Surrogate-model predictions for known or invented materials.

We ran ML-r²SCAN+rVV10 on As at infinite dilution in rhombohedral Sb (No. 166) and found that its enthalpy of dissolution of the solute from its elemental form is 0.11 eV.

When Si at infinite dilution in cubic Ta (No. 229) is calculated with ML-r2SCAN, the enthalpy of dissolution of the solute from its elemental form is -0.68 eV.

When Bi at infinite dilution in fcc Au is calculated with ML-r2SCAN, the enthalpy of dissolution of the solute from its elemental form is 0.75 eV.

When a dilute Sb solute in Ru (P63/mmc) is calculated with ML-r2SCAN, the enthalpy of dissolution of the solute from its elemental form is 1.01 eV.